Estimates, from a fitted model

Columns: ML-estimated dielectric constant ε_∞; ML-estimated thermal conductivity [W/(m K)]
NiCa$_3$OC$_2$ = 7.3 2.71
AlTe = 7.8 7.9
Ce$_{0.37}$Gd$_{0.63}$S$_{1.85}$ (Fm$\bar{3}$m) = 8.9 1.24
Sm6GeBi4Se7S9 = 10.2 0.63
Al$_{0.64}$In$_{0.13}$B$_{0.046}$Ga$_{0.184}$N = 4.55 8.7
O$_{3.52}$As$_{0.48}$ = 2.58 3.43
MnBi$_{0.07}$Sb$_{1.93}$Te$_4$ = 30.3 1.15
Zn$_2$KICl$_4$ = 2.89 0.70
NiTbO$_3$ (Pnma) = 9.6 3.22
In$_{0.9}$Ga$_{0.1}$N = 6.7 32.3
BiTiO3 = 7.0 1.78
Tl2FeSiS4 = 6.4 0.81
CeOs3.8Pt0.2P12 = 19.1 9.2
Pb$_{0.53}$Sn$_{0.47}$Se = 25.5 1.02
CoRb$_6$Se$_4$ = 3.54 0.82
Sn$_{0.2075}$V$_{0.155}$Si$_{0.6225}$S$_2$ = 5.1 1.81
AlGeO$_3$ = 3.34 25.7
Pb$_{1.83}$Mg$_{0.21}$Ta$_{1.79}$O$_{6.39}$ = 5.5 1.32
Ba0.25Pb0.75RhO3 (R3m) = 8.6 2.52
Be0.95Cd0.05Te = 6.8 19.9
Bi$_2$ZnSe$_4$ = 13.9 0.78
HfLi$_8$O$_6$ = 3.12 4.38
Ni$_{0.07}$Cd$_{0.93}$O (Fm$\bar{3}$m) = 5.2 4.72
FeAl$_2$S$_4$ = 5.9 2.80